Rough figures, taken from calculations and perturbed at random

Task: estimate the approximate HSE06 result for a W-for-Hf substitution paired with a Si-for-Hf substitution in monoclinic HfO2 (P2_1/c, monoclinic).
Answer: transition level above valence band (+1/0) 4.2 eV